These calculated values have been blurred a little, so none is exact

{"formula": "bixbyite Sc2O3", "case": "substitutional Ga on the Sc sublattice diffusing with a Sc vacancy, q = -3", "xc": "approximate r2SCAN", "kinetic barrier to long-range diffusion (in all three dimensions) [eV]": 2.21}
{"formula": "β-Ga2O3", "sg": "C2/m", "case": "nearest-neighbour configuration of the Fe_Ga substitutional defect and Li substituting for Ga", "xc": "approximate HSE06", "binding energy for E_F pinned at mid-gap [eV]": 0.36}
{"formula": "rhombohedral LaAlO3", "case": "Hf_Al-V_Al pair", "xc": "approximate HSE06", "remark": "the host may rearrange around Hf_Al–v_Al(+2); the host may rearrange around v_Al(+1)", "fixed-charge binding energy (q = +2) [eV]": -0.07}
{"formula": "rock-salt MgO", "case": "substitutional Ga on the Mg site with Ti on the Mg sublattice as its nearest neighbour", "xc": "approximate HSE06", "binding energy (positive if they attract) (Ga_Mg(+1) + Ti_Mg(0) → Ga_Mg–Ti_Mg(+1)) [eV]": 0.06}